| compound | symmetry | functional | long-wavelength birefringence |
|---|---|---|---|
| Nb2FeV(PO4)2(OH)2 | P-1 | ML-r2SCAN+U shifted to the HSE06 gap | 0.175 |
| Tb7NpCuAg2Br16 | R-3 | ML-r2SCAN+rVV10 shifted to the HSE06 gap | 0.112 |
| KCoMnBr6 | P1 | ML-r2SCAN+U+rVV10 shifted to the HSE06 gap | 0.33 |
| Tl2HgSiO4 | I-42m | ML-r2SCAN+rVV10 shifted to the HSE06 gap | 0.110 |